# Predictions of a model fitted to DFT for possibly hypothetical materials (not first-principles results)

With ML-r²SCAN, we obtain for Ag1 Ga1 Nb1 [Pnma] a magnetic moment of 0.000 Bohr magnetons per atom.